Estimates for ideal, clean interfaces

## Im-3m Mo(110) on I4122 CdAs2(110)
ML-r2SCAN+rVV10 results
remark: this method failed a lab check: work of separation
work of separation (WoS): 2.71 J/m²

## titanium nitride (100) [Fm-3m] deposited on LiGa(100) [Fd-3m]
ML-r2SCAN+rVV10 results
work of separation (WoS): 1.72 J/m²

## platinum manganese (110) [P4/mmm] deposited on ditellurium pentoxide (001) [P2$_{1}$]
ML-r2SCAN+rVV10 results
remark: this method failed a lab check: work of separation
work of separation (WoS): 1.64 J/m²

## lutetium(10-11) [P6$_{3}$/mmc] deposited on palladium monogermanide (111) [Pnma]
ML-r2SCAN+rVV10 results
work of separation (WoS): 3.93 J/m²